# Values estimated by a neural network for known or invented materials (not first-principles results)

Crystal & Symmetry & Functional & Result \\
\hline
Ag$_{2}$MgCoF$_{6}$ & P2$_{1}$/c, monoclinic & ML-r2SCAN+U & m$_{h}$ 15.9 m_0 \\
Cs4CdTe3 & P42/mnm & ML-r2SCAN+rVV10, without spin-orbit coupling, averaged at 300 K, over all directions & average effective mass of holes 2.91 m_0 \\
BaSrAl$_{4}$O$_{8}$ & Aem2, orthorhombic & ML-r2SCAN meta-GGA & m$_{h}$ 7.0 m_0 \\
KCuZrSeS$_{2}$ & P2$_{1}$, monoclinic & ML-r2SCAN meta-GGA & m$_{h}$ 0.84 m_0 \\
Rb$_{3}$Lu(SbO$_{4}$)$_{2}$ & C2/m, monoclinic & ML-r2SCAN meta-GGA & m$_{h}$ 6.2 m_0 \\
KBaSb & P$\bar{6}$2m, hexagonal & ML-r2SCAN+rVV10 & m$_{h}$ 0.62 m_0 \\
CsPrTeBr$_{2}$ & Pnma, orthorhombic & ML-r2SCAN+rVV10 & m$_{h}$ 1.11 m_0 \\
SrNiSi$_{2}$O$_{6}$ & C2/c, monoclinic & ML-r2SCAN+U & m$_{h}$ 7.1 m_0 \\